Estimates, from a fitted model

# ML-estimated c-axis lattice constant [Å]; ML-estimated formation enthalpy [eV/atom]; ML-estimated bulk modulus [GPa]
Ni₂P₂Sm (No. 139), 9.46 -1.0 132
La₅Sn₃ (No. 193), 7.47 -0.80 48.6
SrCu₂SnSe₄ (No. 152), 11.95 -0.8 44.8
Ce₂Cd₁₇Ru₄ (No. 121), 6.45 -0.13 85
CdAgAs (No. 129), 6.09 -0.08 71
Br₃CsI₄W₃ (No. 159), 11.16 -0.68 12.8
Li₁₂Ti (No. 139), 8.11 0.01 14.4
Nb₅HgAs (No. 123), 5.07 -0.24 175